Machine-learning estimates for known or invented materials:

Formula & Symmetry & Case & Functional & Workfunction [eV] \\
\hline
Hf2N2Te & P63/mmc, hexagonal & (10-10) surface & ML-r²SCAN+rVV10 & 4.49 \\
Ba6Mg23Si & Fm-3m, cubic & (331) surface & ML-r²SCAN & 2.98 \\
SrZr2TeN2 & P-3m1, trigonal & (0001) surface & ML-r²SCAN & 3.38 \\
Zr2NbVZn & I4mm, tetragonal & (107) surface & ML-r²SCAN & 3.99 \\
Ti4NiAl11 & P4mm, tetragonal & (100) surface & ML-r²SCAN & 4.33 \\
Sn7SbAu2SeS6 & R3m, rhombohedral & (01-18) surface & ML-r²SCAN+rVV10 & 4.57 \\
Sr3In2Ga9 & Immm, orthorhombic & (130) surface & ML-r²SCAN & 3.55 \\
ScPd2Cu3 & P6/mmm, hexagonal & (11-20) surface & ML-r²SCAN & 4.29 \\
Ca2YSc & P4mm, tetragonal & (103) surface & ML-r²SCAN & 3.06 \\
Mn2Ni4SiP & P4/mmm, tetragonal & (001) surface & ML-r²SCAN & 4.60 \\
MgRhIn & Pnma, orthorhombic & (210) surface & ML-r²SCAN+rVV10 & 4.15 \\
Zr2Al & I4/mcm, tetragonal & (112) surface & ML-GGA-PBEsol & 3.68 \\